Machine-learned estimates follow: all values approximate what the named method would give, and none is a calculation or measurement. Some random noise has been added.

For the binding energy (separated minus paired, all defects neutral) for the nearest-neighbour pair of an extra Zr atom on the monolayer and one Au atom in place of a host W atom in monolayer WS2, the ML-HSE06 value is about 6.5 eV.
Result for the nearest-neighbour configuration of the Cl interstitial and Ta occupying one Si site in SiC (F-43m), ML-HSE06 level, neutral-pair binding energy (positive when the pair is more stable than its separate neutral parts): 2.3 eV.
The ML-HSE06 data give the neutral-pair binding energy for Ca substituting for Zn next to an interstitial Li atom in zinc-blende ZnS as 0.58 eV.
The ML-HSE06 functional places the neutral complex binding energy for a single Au atom replacing Al and substitutional Te on the O site in adjacent positions in the θ-Al2O3 lattice at about 2.1 eV.
For a pair of adjacent defects in bixbyite In2O3 comprising an interstitial Au atom and Mg occupying one In site, the ML-HSE06 binding energy (separated minus paired, all defects neutral) is about 1.8 eV.
The neutral-pair binding energy (positive when the pair is more stable than its separate neutral parts) obtained with ML-HSE06 for the nearest-neighbour configuration of F on the O sublattice and vanadium at an interstitial site in cuprite Cu2O is 1.5 eV.
The short answer is that the ML-HSE06 binding energy (separated minus paired, all defects neutral) for a pair of adjacent defects in ZrO2 comprising Bi substituting for Zr and As substituting for O is 3.9 eV.
The table lists the ML-HSE06 neutral-state binding energy for an interstitial Pd atom and a single H interstitial on neighbouring sites in Y2O3 (Ia-3) as 1.50 eV.
Density functional theory with ML-HSE06 puts the neutral-state binding energy for a defect pair in Cu2O (Pn-3m) with Y substituting for Cu next to Li at an interstitial site at about 0.9 eV.
For a defect pair in Al2O3 (R-3c) with one H atom in place of a host O atom next to the H interstitial (remark: all defects neutral), the ML-HSE06 pair binding energy is 2.6 eV.
Result for monolayer WSe2 with the H adatom sitting right next to Mo at a site normally held by W, ML-HSE06 level, association energy (energy released on pairing, with all species neutral): 1.8 eV.
For the pair stabilization energy (energy saved by combining two neutral defects into a neutral complex) for N on the P sublattice as a nearest neighbour of a single Cl interstitial in zinc-blende InP, the ML-HSE06 value is about 0.1 eV.
What does ML-HSE06 give for the neutral-pair binding energy (positive when the pair is more stable than its separate neutral parts) of substitutional Sb on the O site and an interstitial Cu atom on neighbouring sites in ZnO? about 1.92 eV.
